# Machine-learning estimates

Formula; Space group; Method; Estimated band gap [eV]
Mg3Mo2O8F2; R-3m; ML-r2SCAN+rVV10; 4.53
TiP₃N₆; R-3m; ML-LDA; 0.00
Mg₉In₄; I4/m; ML-r2SCAN; 0.00
Ce₂Ga₂CuPb₂N₃; P4/mmm; ML-r2SCAN; 0.00